Estimated by a model fitted to DFT

## rhombohedral BaGeF6(10-10) with a SiO2(100) (P4_12_12) overlayer
ML-r2SCAN+rVV10 results
work of separation: 1.39 J/m²

## Fm-3m Li2S(110) on P-4m2 Ga2AsP(100) [zincblende (110)]
ML-r2SCAN+rVV10 results
work of separation: 1.3 J/m²

## monoclinic HgCdO2(11-1) with a cubic ScSb(100) overlayer
ML-r2SCAN+rVV10 results
remark: this method failed a lab check: work of separation
work of separation: 1.68 J/m²

## tetragonal WSi2(001) with a cubic Ta3Al2C(100) overlayer
ML-r2SCAN+rVV10 results
work of separation: 4.34 J/m²

## Ga(010) coating on MoO2(100)
ML-r2SCAN+rVV10 results
remark: this method has passed no lab check, and failed one on pairs that react
work of separation: 1.37 J/m²

## Pm-3m KTaO3(110) on P21/c Pb2O3(100)
ML-r2SCAN+rVV10 results
work of separation: 0.8 J/m²

## tetragonal Ca2ZnN2(110) with a fcc Al(111) overlayer
ML-r2SCAN+rVV10 results
remark: this method failed a lab check: work of separation
work of separation: 1.45 J/m²

## Pm-3m Sr3SnO(100) on Pca21 ZrO2(100)
ML-r2SCAN+rVV10 results
remark: this method failed a lab check: work of separation
work of separation: 1.79 J/m²